Surrogate-model predictions

a film of K(110) on ReB$_2$(10$\bar{1}$0) (rhenium diboride type) was studied in ML-predicted r²SCAN+rVV10 (remark: this method has passed no lab check, and failed one on pairs that react), where its work of separation equals 1.58 J/m². the 3C-Ag(111)/tetragonal TiAl$_3$(001) interface was studied in ML-predicted r²SCAN+rVV10, where its work of separation equals 2.52 J/m². a film of In(101) on Sc-terminated ScB$_2$(0001) (aluminium diboride type) was studied in ML-predicted r²SCAN+rVV10 (remark: this method has passed no lab check, and failed one on pairs that react), where its work of separation equals 2.34 J/m². Within ML-predicted r²SCAN+rVV10, a film of Pd(001) on TiSi$_2$(001) (C49 structure) (remark: this method has passed no lab check, and failed one on pairs that react) is found to have a work of separation of 4.7 J/m². Within ML-predicted r²SCAN+rVV10, the cubic YMg(100)/hexagonal Nb$_2$GaC(0001) interface is found to have a work of separation of 2.99 J/m². the orthorhombic Hf$_3$AlN(010)/rhombohedral NiTiO$_3$(0001) interface was studied in ML-predicted r²SCAN+rVV10 (remark: this method failed a lab check: work of separation), where its work of separation equals 2.92 J/m². the orthorhombic InS(100)/orthorhombic perovskite BaTiO$_3$(100) interface was studied in ML-predicted r²SCAN+rVV10, where its work of separation equals 0.64 J/m². Within ML-predicted r²SCAN+rVV10, Pnma TiSi(001) on Pm-3m RuAl(100) is found to have a work of separation of 5.53 J/m².